Values estimated by a neural network for possibly hypothetical materials (not simulated directly).

At the ML-HSE06 level, Hᵢ in cubic Ba4 O19 Sb6 (space group #197) (remark: further charges may be stable) shows a (+1/0) level relative to the valence band maximum of 2.74 eV.
At the ML-r2SCAN with HSE06 band edges level, Hᵢ in cubic Au1 Bi1 Sr2 (space group #225) (remark: further charges may be stable) shows a (+1/0) level relative to the valence band maximum of 0.35 eV.
According to ML-HSE06, V_O in rhombohedral Fe1 O3 Sc1 (space group #148) (remark: further charges may be stable) has a (+1/0) level relative to the valence band maximum of 2.79 eV.
According to ML-HSE06, Liᵢ in ordoñezite (zinc antimonate) (remark: further charges may be stable) has a (+1/0) level relative to the valence band maximum of 2.78 eV.